Estimated by a model fitted to DFT

[ML-estimated r2SCAN+rVV10] P63mc AlN(0001)B on R-3m AgScO2(0001): work of separation = 2.85 J/m²
[ML-estimated r2SCAN+rVV10] Cmc21 Sr2Nb2O7(010) on Fm-3m LuN(100): work of separation = 0.99 J/m²
[ML-estimated r2SCAN+rVV10] Fm-3m TiN (100) deposited on P6_3/mmc YCuO2 (11-22) (remark: this method failed a lab check: work of separation): work of separation = 1.46 J/m²
[ML-estimated r2SCAN+rVV10] Pnma NdScO3 (100) deposited on P4/nmm LaSF (001): work of separation = 0.94 J/m²
[ML-estimated r2SCAN+rVV10] Pm-3m BaNbO3 (111) deposited on Pm-3m SrMg (111): work of separation = 2.06 J/m²
[ML-estimated r2SCAN+rVV10] R-3 CaSnO3(01-12) on P63/mmc LiO(0001): work of separation = 1.18 J/m²
[ML-estimated r2SCAN+rVV10] I4_1md NbAs (001) deposited on Fm-3m Ir2P (111): work of separation = 4.78 J/m²
[ML-estimated r2SCAN+rVV10] R-3m Y2C (0001) deposited on P6_222 NbSi2 (0001): work of separation = 2.89 J/m²
[ML-estimated r2SCAN+rVV10] Pnnm NiSb2(010) on P6/mmm Li3N(10-10) (remark: this method failed a lab check: work of separation): work of separation = 0.79 J/m²
[ML-estimated r2SCAN+rVV10] P6_3/mmc Re (10-10) deposited on Pm-3m RbCaF3 (100) (remark: this method failed a lab check: work of separation): work of separation = 0.82 J/m²
[ML-estimated r2SCAN+rVV10] I4/mcm Hf2Si (001) deposited on I-42m V3S (100): work of separation = 3.95 J/m²
[ML-estimated r2SCAN+rVV10] R-3m Ba3P2O8 (0001) deposited on Fm-3m K2SiF6 (111): work of separation = 0.69 J/m²
[ML-estimated r2SCAN+rVV10] P6/mmm HfB2 (10-11) deposited on Pnma TlF3 (010) (remark: this method failed a lab check: work of separation): work of separation = 4.08 J/m²
[ML-estimated r2SCAN+rVV10] P6_3/mmc Ti (0001) deposited on Pm-3m Ni3Si (111): work of separation = 5.16 J/m²
[ML-estimated r2SCAN+rVV10] HfSi2 (111)–Os (0001) interface (remark: this method has passed no lab check, and failed one on pairs that react): work of separation = 4.47 J/m²
[ML-estimated r2SCAN+rVV10] I4/mmm Pt2Si (100) deposited on I4/mcm Fe2B (101): work of separation = 3.55 J/m²
[ML-estimated r2SCAN+rVV10] I4/mmm SrGa4(112) on Cmcm InBr(010) (remark: this method failed a lab check: work of separation): work of separation = 0.65 J/m²
[ML-estimated r2SCAN+rVV10] LiNbO3 (11−20)–Fe (110) interface (remark: this method failed a lab check: a work of adhesion's change between two substrates): work of separation = 1.5 J/m²
[ML-estimated r2SCAN+rVV10] Ba(110) on MoO3(100) (molybdite structure) (remark: this method failed a lab check: a work of adhesion's change between two substrates): work of separation = 3.84 J/m²
[ML-estimated r2SCAN+rVV10] Pm-3m Ba3SnO (100) deposited on I4/m Zr5Te4 (110): work of separation = 1.12 J/m²
[ML-estimated r2SCAN+rVV10] P4/mmm MnIr (110) deposited on Pm-3m TiTc (110): work of separation = 4.91 J/m²
[ML-estimated r2SCAN+rVV10] P6/mmm ThNi2 (10-11) deposited on C2/m CuAl (10-1): work of separation = 3.14 J/m²
[ML-estimated r2SCAN+rVV10] Fd-3m LuIr2 (111) deposited on Pm-3m MgAu (111): work of separation = 2.8 J/m²
[ML-estimated r2SCAN+rVV10] I4/mmm In (110) deposited on Ibam SiSe2 (010) (remark: this method failed a lab check: work of separation): work of separation = 0.25 J/m²
[ML-estimated r2SCAN+rVV10] Fm-3m ErAs (100) deposited on Pa-3 PtP2 (100) (remark: this method failed a lab check: work of separation): work of separation = 1.71 J/m²
[ML-estimated r2SCAN+rVV10] Pm-3m MgPd (110) deposited on P6_3/mmc Re (10-10): work of separation = 3.35 J/m²
[ML-estimated r2SCAN+rVV10] Pm-3m LuPd(111) on I4/mcm Ni2B(110): work of separation = 3.76 J/m²
[ML-estimated r2SCAN+rVV10] Fm-3m LiBr(110) on Ia-3 Y2O3(110): work of separation = 1.14 J/m²
[ML-estimated r2SCAN+rVV10] Fm-3m Ir (111) deposited on Cmcm YGe3 (010): work of separation = 4.16 J/m²
[ML-estimated r2SCAN+rVV10] Pm-3m BaMoO3 (100) deposited on P-6m2 MoC (10-10): work of separation = 3.21 J/m²
[ML-estimated r2SCAN+rVV10] P2_12_12 Pd7Se4 (010) deposited on P6_3mc CdSe (10-10) (remark: this method failed a lab check: work of separation): work of separation = 1.03 J/m²
[ML-estimated r2SCAN+rVV10] Fd-3m LaPt2(110) on P63/mmc WS2(0001) (remark: this method failed a lab check: work of separation): work of separation = 1.03 J/m²